Surrogate-model predictions

With ML-predicted HSE06, we obtain for a Ta dopant on a Hf site paired with a Cu dopant on a Hf site in m-hafnium oxide a binding energy (positive if they attract) (Cu_Hf(-2) + Ta_Hf(+1) → Cu_Hf–Ta_Hf(-1)) of 0.71 eV.
Calculations on Ni at an interstitial site paired with a Hf dopant on an Al site in α-alumina [R-3c] with surrogate HSE06 yield a binding energy (positive if they attract) (Hf_Al(-2) + Ni_i(-1) → Hf_Al–Ni_i(-3)) of 1.42 eV.
Calculations on a substitutional Re atom paired with a substitutional Bi atom in Si (silicon) with ML-HSE06 yield a binding energy (positive if they attract) (Bi_Si(0) + Re_Si(0) → Bi_Si–Re_Si(0)) of 0.85 eV.